Ca3Mn3SbP2O12F6 (P21) by ML-r2SCAN+U => formation energy -2.88 eV/atom
Pb2YPaS6 (R3, rhombohedral), Pb–Pa antisite pair, charge: 0 by ML-DFT-r2SCAN => energy to exchange two nearby atoms 1.12 eV
MgMnNI (Cm, monoclinic) by ML-DFT-r2SCAN => shear modulus 16.8 GPa
BaCoRhSi2 (I-4m2) by ML-DFT-r2SCAN => bulk modulus 70 GPa
face-centered cubic Au, dilute limit of Ca doping by ML-DFT-r2SCAN => heat of solution from its element -2.10 eV
TaRh3 on AlSb(001) by ML-DFT-r2SCAN => interface energy 0.24 J/m²
amorphous Sn47Ge26Zn24Nb3 oxide by ML-DFT-r2SCAN (remark: a learned potential made the glass) => static dielectric constant 13.1
SiO2-TiO2 glass (molar ratio 73:27) by ML-r2SCAN with HSE06's shift (remark: a learned potential made the glass; this method failed a lab check) => estimated Tauc gap 4.88 eV
Zr2Fe2GeSi (Pmn21), (230) surface by ML-DFT-r2SCAN => adsorption energy of O by r2SCAN -2.46 eV
glassy Pb38Co30Fe24Ga8 (at.%) by ML-DFT-r2SCAN (remark: a learned potential made the glass) => density 9.47 g/cm³
NbVCTe2 (P3m1), (01-11) surface by ML-DFT-r2SCAN => work function 4.71 eV
GaSb/InSbP (P content 31.25%) heterojunction grown on InP(001) by ML-HSE06 + spin-orbit coupling (remark: this method failed a lab check) => hole barrier from the first layer into the second 0.10 eV